A machine-learned model estimated all of the following values to approximate the stated functional; they are not calculations or measurements. Some random noise has been added.

Going by estimated HSE06, the attachment energy (one extra neutral interstitial joining a neutral cluster, positive if bound) for a vacant site bordered by one Mg in substitutional positions in Si (Fd-3m) after capturing one Ag atom in an interstitial position should be 3.3 eV.
Evaluating the pair binding energy for a single Ge vacancy immediately neighbouring interstitial Mo in Ge (remark: all defects neutral) with estimated HSE06 gives about 2.5 eV.
Density functional theory with estimated HSE06 puts the pairwise binding energy for substitutional Y on the Si site and Mg on the Si sublattice on neighbouring sites in Si (Fd-3m) (remark: all defects neutral) at about 2.4 eV.
The estimated r2SCAN dopant segregation energy (positive if the dopant prefers the semiconductor interior to every interface site) for the Sb_Si substitutional defect at the Si(111) face beneath a layer of ErS (remark: an idealized interface) is about -1.74 eV.
In the case of Ba on a host lattice site immediately neighbouring an extra H atom between lattice sites in germanium, the neutral binding energy (referenced to the two isolated neutral defects, positive if pairing is favoured) from estimated HSE06 is about 1.91 eV.
Within the estimated HSE06 approximation, the defect-defect binding energy for Si with a substitutional F atom sitting right next to an interstitial Ta atom (remark: all defects neutral) takes the value about 2.5 eV.
In estimated r2SCAN, the dopant segregation energy associated with the Co interstitial at the interface that Si(001) forms with Y2In (remark: an idealized interface) is about -1.74 eV.
Within the estimated HSE06 approximation, the complex binding energy (sum of the two neutral formation energies minus that of the neutral pair) for substitutional Mg on the Al site with interstitial B as its nearest neighbour in Al2O3 (C2/m) takes the value 6.4 eV.
For the binding energy (energy released when two neutral defects form a neutral pair) of a complex of the Mn interstitial and one Te atom in place of a host O atom at nearest-neighbour separation in bixbyite Sc2O3, estimated HSE06 yields 0.5 eV.
As for a pair of adjacent defects in wurtzite GaN comprising Ca substituting for Ga and the Nb_i defect, the defect-pair binding energy (all species neutral, positive for attraction) with estimated HSE06 comes out at 3.8 eV.
Estimated r2SCAN | the S-on-Si substitution at the interface that Si(110) forms with LaGe (remark: an idealized interface) | segregation energy (best interface site versus semiconductor bulk, negative values favour pile-up) | about -3.2 eV
The estimated r2SCAN value of the work of adhesion (energy per area to part the interface into relaxed surfaces, leaving the impurity where the energy is lower) for Al(111) on LaB6(111) (calcium hexaboride structure) with a sheet density of 1.2e15 C atoms per cm² between them (remark: not checked against measurements) is 0.83 J/m2.
Within the estimated HSE06 approximation, the pairing energy (isolated neutral defects minus neutral pair, positive if bound) for an extra B atom between lattice sites directly beside substitutional Br on the O site in monoclinic HfO2 takes the value about -0.83 eV.
For SiGe, ordered as zinc blende (the real alloy is random) containing Bi substituting for Ge and the Pt_i defect as nearest neighbours, the neutral-state binding energy at the estimated HSE06 level of theory is 0.6 eV.
For the P_Si substitutional defect at the buried interface of CuGa2 (relaxed from COD 1524302)-covered Si(111) (remark: an idealized interface), the segregation energy (best interface site versus semiconductor bulk, negative values favour pile-up) at the estimated r2SCAN level of theory is -0.7 eV.
For substitutional Be on the Ge site at the Ge(001) face beneath a layer of PdGe (remark: an idealized interface), the estimated r2SCAN solute segregation energy (energy with the dopant at its preferred interface site less that with it in the semiconductor) is about -1.1 eV.
Question: For an interface holding 3.6e14 Cr atoms per square centimetre between NiAl(110) and WSi2(001) (molybdenum disilicide structure) (remark: not checked against measurements), what is the relaxed work of separation in estimated r2SCAN? Answer: about 2.4 J/m².
The table lists the estimated HSE06 binding energy for Si occupying one S site immediately neighbouring a single Ag atom replacing Zn in zinc-blende ZnS (remark: all defects neutral) as 1.5 eV.
